A fitted model's guesses for real and hypothetical materials:

rhombohedral Y2Mg2C [R-3m] / ML-DFT-r2SCAN / resistivity–mean free path product along the worst axis: 52 ×10⁻¹⁶ Ω m²
Fe2TaAl [P3m1] / ML-DFT-r2SCAN / C11: 342 GPa